Machine-learning estimates for materials that may not exist.

We ran ML-r²SCAN, without spin-orbit coupling, over all directions on MgGa2S4 [I-4] and found that its m_e* is 0.3 m_e. When Tl2OsBr4Cl2 [No. 12] is calculated with ML-r²SCAN+rVV10, the m_e* is 5 m_e.